AlSF (P42/mmc, #131), (210) surface plane by ML-r²SCAN → surface energy 0.79 J/m2
Mg4PdAu (I4/mmm) by ML-r2SCAN, quasi-harmonic to first order → mean linear thermal expansion at 300 K by r2SCAN 17.0 10⁻⁶/K
VMnPd3 (C2/c, #15), Pd–V antisite pair, charge: 0 by ML-r²SCAN → energy to exchange two nearby atoms 0.36 eV
CaBrF (calcium fluoride bromide) (P4/nmm, #129) by ML-r²SCAN → static dielectric constant 8.7
ScCr6Sn2Ge4 (P6/mmm, #191) by ML-r²SCAN → estimated band gap 0.00 eV
TlWO(P2O7) (P21/c, #14) by ML-r2SCAN+U → hole mass 8.9 m_e
FePdSi2 (I4/mmm, #139), neutral V_Fe, iron chemical potential at its upper limit by ML-r²SCAN → formation energy 0.80 eV
AgCuS (Pnma), Ag vacancy by ML-r2SCAN with HSE06 band edges (remark: further charges may be stable) → transition level above valence band (0/-1) 0.00 eV
Hf3Rh5 on BeTe(001) by ML-r²SCAN → interface energy 1.04 J/m²
amorphous Si64Ca17P14B5 oxide by ML-r2SCAN+rVV10 (remark: a learned potential made the glass) → density 2.42 g/cm³
Cs2PbFeI5F (Cm, #8) by ML-r2SCAN+U → mean electron effective mass 5.3 m_e
4H-SiC with an Al0.7La0.3O1.29N0.14 overlayer by ML-r2SCAN with hybrid band edges (remark: a learned potential made the glass; this method failed a lab check) → electron barrier 0.87 eV
Lu2Si2O7(110) on top of KSmS2(0001) by ML-r2SCAN+rVV10 (remark: this method failed a lab check) → work of separation 0.35 J/m²
Sr3(PO4)2 (tristrontium phosphate) (P1, #1) by ML-r²SCAN → shear modulus 38.8 GPa
Sr3Mn3Zn17Au3 (Pmn21) by ML-r²SCAN → plasma frequency 2.79 eV
amorphous Zn76Si24 by ML-r²SCAN (remark: a learned potential made the glass) → density 5.82 g/cm³
RuAl(110) in contact with LaOBr(001) by ML-r2SCAN+rVV10 with HSE06 band edges → electron barrier 1.47 eV
Sr3ZrSe5 (C2/c, #15) by ML-r²SCAN → bulk modulus 42.8 GPa
DyCl3(001) covered by NdAlO3(01-12), fit 2 by ML-r2SCAN+rVV10 with HSE06 band edges (remark: 4f levels left out) → valence offset (film less substrate) 1.45 eV
RbAsF6 (rubidium hexafluoroarsenate(V)) (R-3, #148), Zn_As by ML-DD-RSH-CAM (remark: further charges may be stable) → transition level above valence band (0/-1) 5.82 eV
71ZrO2·29SrO glass by ML-r2SCAN+rVV10 (remark: a learned potential made the glass) → density 5.08 g/cm³
ZrTaB3 (Cmcm, #63) by ML-r²SCAN → phonon-limited resistivity at 300 K 9.4 μΩ cm
TlRaVS4 (P21/m, #11), for T = 300 K by ML-r2SCAN+rVV10 → isotopically pure lattice thermal conductivity 0.46 W/(m K)
BaAg3Be12Te16 (I-43m, #217), (211) surface plane by ML-r²SCAN → surface energy 0.42 J/m2